ML-r2SCAN with hybrid band edges gives amorphous Y0.7Ga0.3O1.5 on Si (remark: a learned potential made the glass; this method failed a lab check) an electron barrier of 1.25 eV.
ML-r2SCAN with hybrid band edges gives amorphous Ta0.8Lu0.2O1.97N0.22 on InP (remark: a learned potential made the glass; this method failed a lab check) an electron barrier of 1.82 eV.
ML-r2SCAN with hybrid band edges gives a film of a-Ca0.8Dy0.2O1.9 on SiGe3 (remark: a learned potential made the glass; this method failed a lab check; 4f levels left out) an electron barrier of 2.28 eV.
ML-r2SCAN with hybrid band edges predicts that a film of a-Sc0.6Sn0.4O1.7 on ML MoS2 (remark: a learned potential made the glass; this method failed a lab check) has an electron barrier of 0.92 eV.
ML-r2SCAN with hybrid band edges predicts that a film of a-Hf0.6Ga0.4O1.31N0.33 on Ge (remark: a learned potential made the glass; this method failed a lab check) has an electron barrier of 1.86 eV.
ML-r2SCAN with hybrid band edges predicts that a film of a-Si0.5Mg0.5O1.09N0.27 on 4H-SiC (remark: a learned potential made the glass; this method failed a lab check) has an electron barrier of 1.49 eV.
ML-r2SCAN with hybrid band edges predicts that a film of a-ZnBaS2 on GaN (remark: a learned potential made the glass; this method failed a lab check) has an electron barrier of 1.10 eV.
ML-r2SCAN with hybrid band edges gives a film of a-Nd0.8B0.2O1.5 on 4H-SiC (remark: a learned potential made the glass; this method failed a lab check; 4f levels left out) an electron barrier of 0.29 eV.
ML-r2SCAN with hybrid band edges gives amorphous P0.9Er0.1O2.4 on Si (remark: a learned potential made the glass; this method failed a lab check; 4f levels left out) an electron barrier of 3.95 eV.
ML-r2SCAN with hybrid band edges predicts that a film of a-Dy0.8Nb0.2O1.7 on GaN (remark: a learned potential made the glass; this method failed a lab check; 4f levels left out) has an electron barrier of 1.29 eV.
ML-r2SCAN with hybrid band edges gives a film of a-Sc0.7Hf0.3O1.2N0.3 on GaN (remark: a learned potential made the glass; this method failed a lab check) an electron barrier of 1.30 eV.
ML-r2SCAN with hybrid band edges predicts that a film of a-LaN on GaN (remark: a learned potential made the glass; this method failed a lab check) has an electron barrier of 0.09 eV.
ML-r2SCAN with hybrid band edges gives amorphous Ga0.8Ti0.2O1.37N0.15 on GaN (remark: a learned potential made the glass; this method failed a lab check) an electron barrier of 0.85 eV.
ML-r2SCAN with hybrid band edges predicts that a film of a-B2O3 on GaSb (remark: a learned potential made the glass; this method failed a lab check) has an electron barrier of 4.27 eV.
ML-r2SCAN with hybrid band edges predicts that a film of a-Ti0.6Ga0.4O1.1N0.47 on Ga2AsSb (remark: a learned potential made the glass; this method failed a lab check) has an electron barrier of 0.97 eV.
ML-r2SCAN with hybrid band edges predicts that a film of a-Lu2O3 on InGaSb2 (remark: a learned potential made the glass; this method failed a lab check) has an electron barrier of 2.71 eV.
ML-r2SCAN with hybrid band edges predicts that amorphous Al0.8P0.2O1.7 on GaAs (remark: a learned potential made the glass; this method failed a lab check) has an electron barrier of 2.90 eV.
ML-r2SCAN with hybrid band edges predicts that amorphous InLaO3 on 4H-SiC (remark: a learned potential made the glass; this method failed a lab check) has an electron barrier of -1.26 eV.
ML-r2SCAN with hybrid band edges predicts that a film of a-Hf0.9La0.1O1.67P0.19 on 3C-SiC (remark: a learned potential made the glass; this method failed a lab check) has an electron barrier of 2.47 eV.
ML-r2SCAN with hybrid band edges predicts that a film of a-Ga2Hf2O7 on Si (remark: a learned potential made the glass; this method failed a lab check) has an electron barrier of 0.71 eV.
ML-r2SCAN with hybrid band edges predicts that a film of a-B0.6Y0.4O1.29N0.14 on ML MoS2 (remark: a learned potential made the glass; this method failed a lab check) has an electron barrier of 3.15 eV.
ML-r2SCAN with hybrid band edges predicts that a film of a-Si0.6Y0.4O1.1N0.47 on ML MoS2 (remark: a learned potential made the glass; this method failed a lab check) has an electron barrier of 2.65 eV.
ML-r2SCAN with hybrid band edges predicts that a film of a-Sb0.9Nd0.1O1.29N0.14 on GaN (remark: a learned potential made the glass; this method failed a lab check; 4f levels left out) has an electron barrier of 0.88 eV.
ML-r2SCAN with hybrid band edges predicts that amorphous Zr0.9Ca0.1O1.9 on InAlAs2 (remark: a learned potential made the glass; this method failed a lab check) has an electron barrier of 1.43 eV.